Surrogate-model predictions

formula, symmetry, case, method, remark, result
zinc-blende GaP, F-43m, first-neighbour pair formed by the F_P substitutional defect and the Cl_P substitutional defect, ML-HSE06, shallow levels aren't counted, 0/-1 level relative to the VBM 2.08 eV
wurtzite GaN, -, substitutional lanthanum on the gallium sublattice paired with lithium substituting for gallium, surrogate HSE06, shallow levels aren't counted, +1/0 level relative to the VBM 0.84 eV
bixbyite In2O3, Ia-3, complex of substitutional tungsten on the indium sublattice and tungsten replacing an indium atom, surrogate HSE06, shallow levels aren't counted, ε(+5/+4) referenced to the valence band edge 1.85 eV
3C-SiC, -, nearest-neighbour pair of Ge occupying one Si site and the Be-on-Si substitution, estimated HSE06, shallow levels aren't counted, 0/-1 ionization level above the VBM 0.42 eV
hexagonal La2O3, P-3m1, N replacing an O atom next to interstitial F, ML-estimated HSE06, shallow levels aren't counted, transition level above valence band (+4/+3) 1.44 eV
ferroelectric orthorhombic HfO2, -, W substituting for Hf next to Mn at an interstitial site, ML-HSE06, shallow levels aren't counted, thermodynamic -5/-7 level above the valence band 5.93 eV
α-Al2O3, -, Ga on Al's site next to N on O's site, estimated HSE06, shallow levels aren't counted, +3/+1 thermodynamic level (from VBM) 1.05 eV
monoclinic ZrO2, -, nearest-neighbor pair of a nickel atom at an interstitial site and hafnium at a zirconium site, ML-estimated HSE06, shallow levels aren't counted, energy of the +1/0 transition above the valence band top 3.19 eV
β-Ga2O3, -, Ba in place of one Ga atom next to Ti substituting for Ga, ML-predicted HSE06, shallow levels aren't counted, location of ε(+2/+1) above the valence band edge 0.63 eV